Values estimated by a neural network for possibly hypothetical materials (not simulated directly)

We ran ML-DFT (r2SCAN) on tetragonal PdCuZn [I4mm] and found that its mean sound velocity v_m is 2.42 km/s. When tetragonal W4Al [I4/m] is calculated with ML-DFT (r2SCAN), the mean sound velocity v_m is 3.12 km/s.